{"formula": "MgGeSe3", "sg": "C2/c", "case": "(110) surface, from the bulk band edges", "xc": "ML-HSE06", "E_vac − E_VBM [eV]": 6.21}
{"formula": "CaGeP2O7", "sg": "#2", "case": "(-121) surface plane, from the bulk band edges", "xc": "ML-r²SCAN+U", "E_vac − E_VBM [eV]": 7.18}